# Learned estimates of DFT results for real and hypothetical materials

compound & functional & remark & ideal work of separation (W$_{sep}$) [J/m²] \\
\hline
cubic HfO$_2$ (111) on top of rhombohedral CaPdF$_6$ (01-12) & ML-r2SCAN+rVV10 & this method failed a lab check & 0.9 \\
I41/amd NbBO4(110) on P63/mmc BN(0001) & ML-r2SCAN+rVV10 & this method failed a lab check & 0.3 \\
Pm-3m Ba3SnO(110) on Pnnm CaBr2(010) & ML-r2SCAN+rVV10 & this method failed a lab check & 0.4 \\
wolframite InNbO$_4$ (010) on top of orthorhombic PdF$_4$ (100) & ML-r2SCAN+rVV10 & this method failed a lab check & 1.1 \\
fcc Pt (100) on top of orthorhombic SrCO$_3$ (100) & ML-r2SCAN+rVV10 & this method failed a lab check & 0.8 \\
Pm-3m BaSnO3(110) on P63/mmc WSe2(0001) & ML-r2SCAN+rVV10 & this method failed a lab check & 0.4 \\
fcc Al (111) on top of hexagonal NbN (10-10), coincidence cell 4 & ML-r2SCAN+rVV10 & this method failed a lab check & 2.2 \\
hexagonal WS$_2$ (0001) on top of cubic CoSi$_2$ (111) & ML-r2SCAN+rVV10 & this method failed a lab check & 0.4 \\